1L α-In2Se3 (tetrahedral In down) in contact with Pd (100) / ML-r2SCAN+rVV10 with HSE06 band edges (remark: this method failed a lab check) / n-type Schottky barrier: 0.42 eV